# Approximate values from a learned model for known or invented materials (not first-principles results)

When Ca6CuBi5 (Fmm2) is calculated with ML-r2SCAN+rVV10, the free-carrier plasma frequency is 2.39 eV.
When the (100) surface of MgGa2SnP4 (I-4) is calculated with an ML model of the study of adsorption in HSE06+D4 (starting from r2SCAN's structures), the ΔE_H* (HSE06+D4) is -0.41 eV.